Compound & Space group & Functional & Remark & Result \\
\hline
Mg6FrTePO10 & P-1, No. 2 & ML-HSE06 & - & estimated band gap 4.0 eV \\
AlGaSb2(001) contacted by ZrW2 & - & ML-r2SCAN with HSE06 band edges & this method failed a lab check & n-type SBH 0.4 eV \\